# A fitted model's guesses for real and hypothetical materials (not first-principles results)

Calculations on LiMg(SO₄)F in No. 62 with ML-r2SCAN shifted to the HSE06 gap yield a direct optical absorption onset E_onset at 10 μm⁻¹ of 9.7 eV.
With ML-r2SCAN+rVV10 shifted to the HSE06 gap, we obtain for Sr₅ZnGa₆S₁₅ in No. 40 a direct optical absorption onset E_onset at 10 μm⁻¹ of 4.4 eV.
Calculations on CaSr5O6 in C2/m with ML-r2SCAN shifted to the HSE06 gap + SOC yield a direct optical absorption onset E_onset at 10 μm⁻¹ of 5.3 eV.
With ML-r2SCAN+U shifted to the HSE06 gap, we obtain for BiVIO6 in P-31c a direct optical absorption onset E_onset at 10 μm⁻¹ of 2.9 eV.
Calculations on Sm4Si2O7Se3 in R3c with ML-r2SCAN shifted to the HSE06 gap yield a direct optical absorption onset E_onset at 10 μm⁻¹ of 3.8 eV.
With ML-r2SCAN shifted to the HSE06 gap, we obtain for LiBa₄CuO₄(CO₃)₂ in No. 121 a direct optical absorption onset E_onset at 10 μm⁻¹ of 4.0 eV.
Calculations on Na₂Tl₂SeS₃ in No. 63 with ML-r2SCAN shifted to the HSE06 gap yield a direct optical absorption onset E_onset at 10 μm⁻¹ of 2.5 eV.
Calculations on Y₂Te₃ (yttrium(III) telluride) in No. 71 with ML-r2SCAN+rVV10 shifted to the HSE06 gap yield a direct optical absorption onset E_onset at 10 μm⁻¹ of 2.4 eV.
With ML-r2SCAN+rVV10 shifted to the HSE06 gap, we obtain for In₃BiPu₂S₆ in No. 12 a direct optical absorption onset E_onset at 10 μm⁻¹ of 2.1 eV.
Calculations on Lu₄GaSi₄AsO₁₇ in No. 182 with ML-r2SCAN shifted to the HSE06 gap yield a direct optical absorption onset E_onset at 10 μm⁻¹ of 5.7 eV.
With ML-r2SCAN shifted to the HSE06 gap, we obtain for Li5Hf2F13 in C2/m a direct optical absorption onset E_onset at 10 μm⁻¹ of 9.9 eV.
Calculations on Fr₂NaIn₃F₁₂ in No. 166 with ML-r2SCAN shifted to the HSE06 gap yield a direct optical absorption onset E_onset at 10 μm⁻¹ of 7.5 eV.
Calculations on GaAl₃₁N₃₂ in No. 215 with ML-r2SCAN shifted to the HSE06 gap yield a direct optical absorption onset E_onset at 10 μm⁻¹ of 6.2 eV.
Calculations on Li₃Mg₃Pa₃GeS₁₄ in No. 10 with ML-r2SCAN+rVV10 shifted to the HSE06 gap yield a direct optical absorption onset E_onset at 10 μm⁻¹ of 2.8 eV.
Calculations on Rb₂Ni₂Cr₃O₁₂ in No. 198 with ML-r2SCAN+U shifted to the HSE06 gap yield a direct optical absorption onset E_onset at 10 μm⁻¹ of 3.7 eV.
Calculations on KSnSbF₆ in No. 143 with ML-r2SCAN shifted to the HSE06 gap yield a direct optical absorption onset E_onset at 10 μm⁻¹ of 5.6 eV.
Calculations on C₁₃H₁₂F₂Br₄S₂ in No. 2 with ML-r2SCAN+rVV10 shifted to the HSE06 gap yield a direct optical absorption onset E_onset at 10 μm⁻¹ of 3.8 eV.
Calculations on Na₂CrH₂F₈ in No. 12 with ML-r2SCAN+U shifted to the HSE06 gap yield a direct optical absorption onset E_onset at 10 μm⁻¹ of 5.5 eV.
Calculations on RbCeMo₂O₈ in No. 147 with ML-r2SCAN shifted to the HSE06 gap yield a direct optical absorption onset E_onset at 10 μm⁻¹ of 6.1 eV.
Calculations on Gd₇DyV₄O₁₆ in No. 1 with ML-r2SCAN shifted to the HSE06 gap yield a direct optical absorption onset E_onset at 10 μm⁻¹ of 2.9 eV.
Calculations on Ba₃Pr₃Al₈N₁₃ in No. 59 with ML-r2SCAN shifted to the HSE06 gap yield a direct optical absorption onset E_onset at 10 μm⁻¹ of 3.8 eV.
With ML-r2SCAN+rVV10 shifted to the HSE06 gap, we obtain for Cs₂Sc₂Te₃S in No. 13 a direct optical absorption onset E_onset at 10 μm⁻¹ of 2.5 eV.
With ML-r2SCAN+U shifted to the HSE06 gap, we obtain for MnCr₃O₉ in No. 2 a direct optical absorption onset E_onset at 10 μm⁻¹ of 2.9 eV.
Calculations on KCaNpCl6 in P-31c with ML-r2SCAN+rVV10 shifted to the HSE06 gap yield a direct optical absorption onset E_onset at 10 μm⁻¹ of 6.2 eV.